# Machine-learning estimates

## potassium tetraperoxoniobate(V) [I-42m]
ML-r2SCAN meta-GGA results
εs: 9.7

## Br4CuHgNa [P222]
ML-r²SCAN+rVV10 results
hole mass: 4.0 m₀

## B2H3N3 [Cmc2_1]
ML-r2SCAN meta-GGA results
remark: without LO-TO splitting
maximum zone-center phonon frequency (no LO-TO splitting): 3627 cm-1

## As5Fe4K3N3O27Sr2 [P-1]
ML-r²SCAN+U results
formation enthalpy: -1.67 eV atom⁻¹

## a-Al0.56Si0.25Hf0.15Sr0.04O1.68
ML-r2SCAN meta-GGA results
remark: a learned potential made the glass
estimated Eg including tail states: 4.36 eV

## Fm-3m SnF3(100) on F-43m SiGe(110)
ML-r²SCAN+rVV10 results
remark: this method failed a lab check
W_sep: 0.84 J m-2

## In0.75Al0.25As/CdS0.625Te0.375 (substrate: GaSb(110))
ML-HSE06+SOC results
remark: this method failed a lab check
conduction-band offset (CdS0.625Te0.375 minus In0.75Al0.25As): 0.24 eV

## K2Pt(110)/Sc2Si2O7(010) interface
ML-r²SCAN+rVV10 results
remark: this method failed a lab check
W_sep: 1.21 J m-2

## B4Fe2Mg3O14Pt [P2_1/m]
ML-HSE06 hybrid DFT results
high-frequency dielectric constant: 3.82

## CdGeMgS3 [Cm], S self-interstitial, under the most favorable growth conditions for the defect
ML-r²SCAN+rVV10 with HSE06 band edges results
remark: further charges may be stable
E_form (EF at midgap): 1.50 eV

## Rh(111)/1L WSSe (S side down) junction
ML-r²SCAN+rVV10 with HSE06 band edges results
remark: this method failed a lab check
n-SBH: 0.80 eV

## a-SiO2/a-HfO2 (oxide layer: 50% In + 50% Th)
ML-r2SCAN meta-GGA results
remark: a learned potential made the glass; this method failed a lab check; the HfO2 is largely crystalline
threshold voltage shift: -0.214 V

## In0.0625Ga0.9375As/Si0.65625Ge0.34375 (substrate: MgS0.6875Se0.3125(110))
ML-HSE06+SOC results
remark: this method failed a lab check
conduction-band offset (Si0.65625Ge0.34375 minus In0.0625Ga0.9375As): -0.07 eV

## Bi3GeS12Sc24 [P2_1/m]
ML-r2SCAN meta-GGA results
estimated bandgap energy: 0.00 eV

## Sc2SnTe4 [R-3m]
ML-r2SCAN meta-GGA results
electron effective mass: 0.71 m₀

## AlN(0001)–Ag3Sb interface
ML-r²SCAN with HSE06 band edges results
remark: this method failed a lab check
n-SBH: 2.03 eV

## Ba2HfNbO6 [Fm-3m], (111) surface
ML-r2SCAN meta-GGA results
surface energy γ: 1.62 J m-2

## Al2B2Co5Ga [P4/mbm], Al/Ga site exchange, charge: 0
ML-r2SCAN meta-GGA results
ΔE for site exchange of a nearby atom pair: 0.40 eV

## Bi2O7W [I4mm]
ML-r²SCAN+rVV10 results
estimated bandgap energy: 0.00 eV

## Ba2PuCu2H8C14S7 [P1]
ML-r²SCAN+rVV10 results
hole mass: 3.11 m₀

## a-Al2O3/crystalline NiW interface
ML-r2SCAN meta-GGA results
remark: a learned potential made the glass
W_sep (unrelaxed): 2.51 J m-2

## P-43m Cu3VS4(110) on I4/mmm Bi2O2Se(103), fit 2
ML-r²SCAN+rVV10 with HSE06 band edges results
valence-band offset (Cu3VS4 minus Bi2O2Se): 0.51 eV

## O4SbY [I4_1/amd], temperature: 300
ML-r2SCAN meta-GGA results
isotopically pure average lattice thermal conductivity at 300 K (r2SCAN, BTE): 8.2 W/m-K

## AgRbSe4 [P2_12_12_1], As substituting for Se
ML-r²SCAN+rVV10 with HSE06 band edges results
remark: further charges may be stable
(−/0) thermodynamic transition level above the valence band edge: 1.05 eV